# Machine-learning estimates for real and hypothetical materials (not simulated directly)

1. Lu₂Hf₂N₃ in C2/m, no. 12: ML-vdW-DF3-opt2 net magnetic moment 0.000 μB/atom
2. Mg₄VNi₃Ag₃Bi₃ in P3̄m1, no. 164: ML-r2SCAN+rVV10 net magnetic moment 0.001 μB/atom
3. Ca2Sc2Bi2S in P4mm: ML-HSEsol net magnetic moment 0.038 μB/atom
4. NaSbTe₂ in P3m1, no. 156: ML-r2SCAN+rVV10 net magnetic moment 0.000 μB/atom
5. Ac3Ti4Mn2SiSe4 in Pm: ML-DFT-r2SCAN net magnetic moment 0.002 μB/atom
6. HfTiCuZn in F-43m: ML-DFT-r2SCAN net magnetic moment 0.123 μB/atom
7. CuSiSe₂ in Pnma, no. 62: ML-r2SCAN+rVV10 net magnetic moment 0.000 μB/atom
8. Sr2LaNbO6 in P21/c: ML-r2SCANh net magnetic moment 0.000 μB/atom
9. Sc₇V₈BO₃₂ in C2, no. 5: ML-DFT-r2SCAN net magnetic moment 0.000 μB/atom
10. Ga₈V₇O₂₄(CrO₃)F in P1, no. 1: ML-DFT-HSE06 net magnetic moment 0.125 μB/atom
11. KLi₂BO₃ in Pmmn, no. 59: ML-DFT-r2SCAN net magnetic moment 0.000 μB/atom
12. Ba₁₅Ti₁₆SnO₄₈ in I4mm, no. 107: ML-DFT-r2SCAN net magnetic moment 0.000 μB/atom